Machine-learning estimates, not calculations

surrogate HSE06 run on w-AlN, Ga–Zn complex (Ga_N–Zn_Al) finished: binding energy of the complex (> 0 is attractive) for (Ga_N-Zn_Al)• formed from Ga_N•• + Zn_Al′ = 2.2 eV
ML-predicted HSE06 run on alpha-Al2O3 (R-3c), Nb–H complex (Nb_Al–H_i) finished: binding energy of the complex (> 0 is attractive) for neutral defects = 2.51 eV
estimated HSE06 run on β-Ga2O3 (C2/m), Al on Ga's site next to interstitial vanadium (V, which isn't a vacancy) finished: binding energy of the complex (> 0 is attractive) for neutral defects = 0.02 eV
ML-estimated HSE06 run on monoclinic HfO2 (P21/c), As–S complex (As_Hf–S_O) finished: binding energy of the complex (> 0 is attractive) for (As_Hf-S_O)′′′ formed from As_Hf′′′ + S_O× = 1.33 eV
surrogate HSE06 run on wurtzite GaN (P63mc), F on N's site next to interstitial Be finished: binding energy of the complex (> 0 is attractive) for neutral defects = 1.22 eV
estimated HSE06 run on low quartz (SiO2), Br–H complex (Br_O–H_i) finished: binding energy of the complex (> 0 is attractive) for (Br_O-H_i)′′ formed from Br_O′ + H_i′ = -0.45 eV
ML-predicted HSE06 run on diamond (C), complex formed by a substitutional As atom and an interstitial vanadium atom finished: binding energy of the complex (> 0 is attractive) for (As_C-vanadium_i)′ formed from As_C× + vanadium_i′ = 2.94 eV
surrogate HSE06 run on β-Si3N4, Mn–Si complex (Mn_Si–Si_N) finished: binding energy of the complex (> 0 is attractive) for EF at the VBM = 2.47 eV